Estimated by a model fitted to DFT

We ran ML-predicted r²SCAN+rVV10 on Fm-3m Ag(100) on P63/mmc NiSb(10-10) and found that its work of separation is 1.4 J/m².
When cubic Bi2Ru2O7 (100) grown on cubic ZrC (100) is calculated with ML-predicted r²SCAN+rVV10, the work of separation is 2.12 J/m².
When monoclinic Ni5Ge3 (100) grown on cubic ScPdSb (110) is calculated with ML-predicted r²SCAN+rVV10 (remark: this method failed a lab check: work of separation), the work of separation is 2.57 J/m².
We ran ML-predicted r²SCAN+rVV10 on cubic Ac (110) grown on hexagonal CaIn2P2 (10-10) (remark: this method failed a lab check: work of separation) and found that its work of separation is 1.47 J/m².
When cubic RuAl (100) grown on hexagonal Cr2AlC (10-10) is calculated with ML-predicted r²SCAN+rVV10, the work of separation is 3.64 J/m².
When P-31m Ta2N(11-2-1) on P21212 As2SO6(001) is calculated with ML-predicted r²SCAN+rVV10 (remark: this method failed a lab check: work of separation), the work of separation is 1.43 J/m².
When P63/mmc Nb2GaC(0001) on P63/mmc Li3P(0001) is calculated with ML-predicted r²SCAN+rVV10 (remark: this method failed a lab check: work of separation), the work of separation is 1.64 J/m².
We ran ML-predicted r²SCAN+rVV10 on Pbcn Mo2C(101) on Pnnm FeSe2(001) (remark: this method failed a lab check: work of separation) and found that its work of separation is 2.82 J/m².
We ran ML-predicted r²SCAN+rVV10 on orthorhombic AgCuS (010) grown on trigonal La2O2Se (01-11) and found that its work of separation is 0.72 J/m².
When P6/mmm ScB2(10-11) on Fddd Sc2S3(001) is calculated with ML-predicted r²SCAN+rVV10 (remark: this method failed a lab check: work of separation), the work of separation is 1.36 J/m².
We ran ML-predicted r²SCAN+rVV10 on orthorhombic RuB2 (100) grown on hexagonal Ti (10-10) and found that its work of separation is 6.1 J/m².
We ran ML-predicted r²SCAN+rVV10 on monoclinic Ba2Bi2O5 (100) grown on orthorhombic ZnCl2 (100) and found that its work of separation is 1.13 J/m².
We ran ML-predicted r²SCAN+rVV10 on Sr-terminated SrHfO3 (101) with a Ca (001) overlayer (remark: this method failed a lab check: a work of adhesion's change between two substrates) and found that its work of separation is 0.66 J/m².
We ran ML-predicted r²SCAN+rVV10 on I4/mcm KN3(001) on Pa-3 PtAs2(100) and found that its work of separation is 0.62 J/m².
When TiSi2 (001) [Fddd] grown on orthorhombic TaB (001) is calculated with ML-predicted r²SCAN+rVV10, the work of separation is 4.57 J/m².
When rhombohedral NiS (11-20) grown on hexagonal ZrB2 (11-20) is calculated with ML-predicted r²SCAN+rVV10, the work of separation is 2.81 J/m².